Estimates from a network trained on simulations for materials that may not exist.

| formula | theory | remark | result |
|---|---|---|---|
| junction between In0.4375Ga0.5625As and In0.0625Al0.9375As grown on InP(001) | ML-HSE06 + spin-orbit coupling | this method failed a lab check | electron barrier from In0.4375Ga0.5625As into In0.0625Al0.9375As 0.65 eV |
| junction between In0.5625Ga0.4375As0.8125Sb0.1875 and In0.75Ga0.25As grown on ZnSe0.3125Te0.6875(110) | ML-HSE06 + spin-orbit coupling | this method failed a lab check | electron barrier from In0.5625Ga0.4375As0.8125Sb0.1875 into In0.75Ga0.25As -0.13 eV |
| junction between In0.6875Ga0.3125As and InAs0.25P0.75 grown on InAs(001) | ML-HSE06 + spin-orbit coupling | this method failed a lab check | electron barrier from In0.6875Ga0.3125As into InAs0.25P0.75 0.34 eV |
| junction between AlAs0.0625P0.9375 and Al0.9375Ga0.0625As0.5625P0.4375 grown on AlAs0.4375P0.5625(001) | ML-HSE06 + spin-orbit coupling | this method failed a lab check | electron barrier from AlAs0.0625P0.9375 into Al0.9375Ga0.0625As0.5625P0.4375 0.23 eV |
| junction between In0.5Ga0.5As and ZnSe grown on GaAs(001) | ML-HSE06 + spin-orbit coupling | this method failed a lab check | electron barrier from In0.5Ga0.5As into ZnSe 0.49 eV |
| InP0.6875Sb0.3125/In0.375Al0.625As0.5Sb0.5 on GaSb(001) | ML-HSE06 + spin-orbit coupling | this method failed a lab check | electron barrier from InP0.6875Sb0.3125 into In0.375Al0.625As0.5Sb0.5 0.64 eV |
| Zn0.1875Mg0.8125S/Cd0.25Mg0.75S0.9375Te0.0625 on Ge(110) | ML-HSE06 + spin-orbit coupling | this method failed a lab check | electron barrier from Zn0.1875Mg0.8125S into Cd0.25Mg0.75S0.9375Te0.0625 -0.32 eV |
| junction between Hg0.5625Zn0.4375S and Hg0.375Zn0.125Mg0.5S grown on GaAs(110) | ML-HSE06 + spin-orbit coupling | this method failed a lab check | electron barrier from Hg0.5625Zn0.4375S into Hg0.375Zn0.125Mg0.5S 0.52 eV |
| Ge/Si0.9375Sn0.0625 on GaAs(001) | ML-HSE06 + spin-orbit coupling | this method failed a lab check | electron barrier from Ge into Si0.9375Sn0.0625 -0.57 eV |
| junction between In0.625Ga0.375As and In0.5Ga0.5As0.875Sb0.125 grown on GaP(001) | ML-HSE06 + spin-orbit coupling | this method failed a lab check | electron barrier from In0.625Ga0.375As into In0.5Ga0.5As0.875Sb0.125 0.06 eV |
| ZnO/In0.25Al0.75N on In0.3125Al0.25Ga0.4375N(10−10) | ML-HSE06 + spin-orbit coupling | this method failed a lab check | electron barrier from ZnO into In0.25Al0.75N 0.43 eV |
| junction between InAs and Al0.4375Ga0.5625As grown on AlP0.3125Sb0.6875(110) | ML-HSE06 + spin-orbit coupling | this method failed a lab check | electron barrier from InAs into Al0.4375Ga0.5625As 0.49 eV |